Estimates, from a fitted model

# ML-estimated band gap [eV]; ML-estimated enthalpy of formation ΔH_f [eV per atom]; ML-estimated total thermal conductivity [W/(m K)]; ML-estimated Debye temperature θ_D [kelvin]; ML-estimated highest phonon frequency [cm⁻¹]
Cd9Ga7Sb9As4: 0.53 -0.15 2.2 208 230
In0.1NaP0.9Se3: 2.12 -0.58 1.0 168 470
Sr3V6Si4O26: 2.72 -2.8 2.6 505 1100
K1.4Na0.6Zn3SnAs4: 0.79 -0.41 1.2 233 240
GaP0.7Sb0.3: 1.71 -0.40 15 372 360
RbIn(SnSe3)2: 1.82 -0.68 0.70 156 250
RbCr2SbRu2Cl16: 1.61 -1.1 0.73 183 430
K0.97Rb0.03SmS2: 3.65 -2.1 2.9 284 260
SmAs4HO12: 4.74 -1.8 3.0 382 1400
Cu6Ti6O24H12: 2.78 -1.8 2.9 491 2400
Cu1.36Ag0.64ZnSnSe4: 0.99 -0.46 1.5 227 240
BeGeAs1.84P0.16: 1.43 -0.22 21 414 580
KB3Te10Sb2 (I4_1/a, No. 88): 1.03 -0.09 0.9 142 680
K0.81Na0.19AsSe2: 1.92 -0.66 0.78 165 280
Ga2Ti3Rb2O10: 3.54 -2.8 2.2 466 880
LiSmTe2: 1.62 -1.5 1.3 198 210
Li0.41Rb0.59SnI3: 1.69 -0.9 0.29 116 180
Zn6S5Cl1.96Br0.04: 2.81 -1.1 2.0 274 380
K2LiLuCl6: 7.36 -2.4 1.0 220 310
W0.9Mo0.1Se2: 1.60 -0.66 25 236 330
Na3TbW3Cl24: 2.62 -1.3 0.9 155 420
Cd3CoGe3P5: 0.94 -0.19 2.5 311 380
Na2Cd(SnSe3)2: 2.12 -0.70 0.9 157 270
RbAgZrSe3 (Cmcm): 1.16 -1.2 0.60 181 220